| Formula | Symmetry | Case | Theory | Remark | Result |
|---|---|---|---|---|---|
| Pr3Y10Zr6Rh6O6 | P2, monoclinic | - | ML-r2SCAN meta-GGA | - | bulk elastic modulus 108 GPa |
| Y2SiO5(−111)/NiAl(110) interface | - | - | ML-r2SCAN+rVV10 | this method failed a lab check | interfacial cleavage energy 1.15 J m⁻² |
| MgBa2O3 | Cc, monoclinic | - | ML-r2SCAN meta-GGA | - | E_f -2.75 eV per atom |
| ScMoRhC2Se | P-3m1, trigonal | - | ML-r2SCAN meta-GGA | - | bare plasma frequency ω_pl 3.10 eV |
| Cu2CdBr4 | I-42m, tetragonal | - | ML-HSE06 hybrid DFT | - | predicted bandgap energy 2.33 eV |
| Cd3Se2S | P42mc, tetragonal | carriers: both | ML-HSE06 with spin-orbit coupling where it matters, averaged at 300 K, over all directions | - | average hole effective mass (HSE06) 0.74 m₀ |
| Y6In2C | P-1, triclinic | C vacancy migration, path: the easiest | ML-r2SCAN on a learned potential's paths | - | migration energy barrier 2.48 eV |
| Rb6CuSi12HgO29 | P-4m2, tetragonal | (111)-oriented surface | ML-r2SCAN meta-GGA | - | E_vac − E_VBM 4.66 eV |
| PbTiO3 | P4mm | Sc on Pb's site, in the growth that favours it most | ML-r2SCAN with HSE06 band edges | further charges may be stable | defect formation energy at mid-gap 0.85 eV |
| CdMgTe2 | Pna21, orthorhombic | - | ML-HSE06 hybrid DFT | - | high-frequency relative permittivity 5.83 |
| Cd2SeS | P3m1 | In on Cd's site, in the growth that favours it most | ML-r2SCAN+rVV10 with HSE06 band edges | further charges may be stable | defect formation energy at mid-gap -0.52 eV |
| RbSrScCl6 | P-31c, trigonal | - | ML-r2SCAN+rVV10 | - | m_e* 31 m₀ |
| PtAl(100) (P213)/AlAs(110) (F-43m) | - | - | ML-r2SCAN+rVV10 with HSE06 band edges | this method failed a lab check | n-type barrier height 1.02 eV |
| Cu4Au5Al | P-3, trigonal | - | ML-r2SCAN meta-GGA | - | predicted bandgap energy 0.00 eV |
| MgF2(110) (P42/mnm)/InN(10-10) (P63mc) | - | - | ML-r2SCAN+rVV10 | this method failed a lab check | work of separation (WoS) 0.78 J m⁻² |
| MgPdCd | P63/mmc, hexagonal | - | ML-r2SCAN meta-GGA | - | bare plasma frequency ω_pl 7.33 eV |
| In0.3125Al0.6875As/Hg0.6875Mg0.3125S0.6875Se0.3125 on InP(001) | - | - | ML-HSE06 + spin-orbit coupling | this method failed a lab check | band offset CBM(Hg0.6875Mg0.3125S0.6875Se0.3125) − CBM(In0.3125Al0.6875As) -1.19 eV |
| Ba3Sc2MoO9 | P-3m1, trigonal | (0001)-oriented surface | ML-r2SCAN meta-GGA | - | E_vac − E_VBM 4.05 eV |
| GeSe2 | I-42d, tetragonal | Ga incorporated on the Ge sublattice | ML-r2SCAN+rVV10 with HSE06 band edges | further charges may be stable | acceptor ionization energy (1-/0) 0.40 eV |
| body-centered cubic Sr | - | dilute In solute | ML-r2SCAN meta-GGA | - | heat of solution with respect to the pure elemental solute -0.49 eV |
| amorphous Ga48Si41Sb11 oxide | - | - | ML-r2SCAN meta-GGA | a learned potential made the glass | DC dielectric constant 7.50 |
| Sr2YUO6 | P21/c, monoclinic | - | ML-r2SCAN meta-GGA | - | direction-averaged phonon thermal conductivity of the isotopically pure crystal at 300 K from the Boltzmann transport equation with r2SCAN 3.4 W/(m K) |
| Pt2La2O7 | Fd-3m | neutral O vacancy, O-rich | ML-r2SCAN meta-GGA | - | E_f 2.88 eV |
| SmRu2As2 | P4/nmm, tetragonal | - | ML-r2SCAN meta-GGA | - | room-temperature resistivity 52 μΩ·cm |
| LuPb15Mo16O48 | Cm | - | ML-r2SCAN+U | - | bulk elastic modulus 102 GPa |
| Li9Ca2AlNF13 | I4/mmm, tetragonal | - | ML-r2SCAN meta-GGA | - | m_e* 0.65 m₀ |
| BaCaAc6Ti4Mg4Ge8H6 | P4mm | - | ML-r2SCAN meta-GGA | - | shear modulus G 41.1 GPa |
| Ta2Ru3Si | P63/mmc, hexagonal | - | ML-DFT (PBEsol) | - | bulk elastic modulus 281 GPa |
| Li2ZnGeSe4 | Cm, monoclinic | (010)-oriented surface | ML-r2SCAN meta-GGA | - | E_vac − E_VBM 5.94 eV |
| Ba2Y2ZnW2O12 | R-3, rhombohedral | (01-12)-oriented surface, from the bulk band edges | ML-HSE06 hybrid DFT | - | E_vac − E_VBM 6.35 eV |
| VCu2GeBiAsPd2 | I4/mmm, tetragonal | - | ML-r2SCAN+rVV10 | without LO-TO splitting | top zone-centre optical mode 261 cm^-1 |
| amorphous Al75Si13Ge12 oxide | - | - | ML-r2SCAN+rVV10 | a learned potential made the glass | Young modulus 137 GPa |